Estimated by a model fitted to DFT

compound  theory  remark  interfacial work of separation [J/m2]
face-centered cubic silver (110) grown on cubic rubidium sulfide (110)  surrogate r2SCAN+rVV10  this method failed a lab check: work of separation  0.63
2H delafossite silver aluminate (10-10) grown on tetragonal silver gallium selenide (101)  surrogate r2SCAN+rVV10  -  0.79